Surrogate-model predictions

germanium, nearest-neighbour configuration of the Be_i defect and substitutional As on the Ge site by ML-HSE06 → binding energy for all-neutral constituents 0.42 eV
bulk 2H-MoS2, 1NN complex of a single Li atom replacing Mo with Li at a site normally held by Mo by ML-estimated HSE06 → binding energy (attraction positive) for Li_Mo(-1) + Li_Mo(-1) → Li_Mo–Li_Mo(-2) 1.51 eV
monoclinic HfO2 in P21/c, Ba_Hf substitutional defect as a nearest neighbour of the P-on-O substitution by surrogate HSE06 → defect-pair binding energy for Ba_Hf(-2) + P_O(+3) → Ba_Hf–P_O(+1) 2.91 eV
zincite (ZnO), complex of substitutional Cu on the Zn site and the Cd_Zn substitutional defect at nearest-neighbour separation by ML-predicted HSE06 → binding energy of the neutral pair 0.12 eV
cuprite Cu2O, Cd_Cu-P_Cu pair by surrogate HSE06 → defect-pair binding energy for Cd_Cu(0) + P_Cu(0) → Cd_Cu–P_Cu(0) 0.46 eV
Si2N2O in Cmc21, nearest-neighbour configuration of one Ga atom in place of a host Si atom and Y occupying one Si site by ML-estimated HSE06 → pair binding energy at total charge -2 -0.79 eV
In0.5Ga0.5As, with In and Ga in alternate (001) planes (the real alloy is mostly random), Hf on In's site next to a vacancy of In by estimated HSE06 → energy gain upon Hf_In(+1) + v_In(-2) → Hf_In–v_In(-1) 0.69 eV
crystalline InGaZnO4, with Ga and Zn ordered in rows, substitutional Al on the Ga sublattice paired with interstitial Na by ML-HSE06 → binding energy with the Fermi level at the conduction band's bottom 0.04 eV